These calculated values have been blurred a little, so none is exact

Compound  Case  Functional  Remark  Result
4H-SiC  P_C-Si_C pair  approximate HSE06  -  binding energy at E_F = mid-gap -0.3 eV
monoclinic HfO2  Sr in place of one Hf atom  approximate HSE06  the host may rearrange around Sr_Hf(+2); the host may rearrange around Sr_Hf(+1)  (+2/+1) level measured from the valence band maximum 0.04 eV